{"formula": "LaAg2Ga9", "sg": "P212121", "xc": "ML-r²SCAN", "ΔHf [eV/atom]": -0.18}
{"formula": "Cu4Sc3Ti", "sg": "P4/mmm, No. 123", "xc": "ML-r²SCAN", "ΔHf [eV/atom]": -0.20}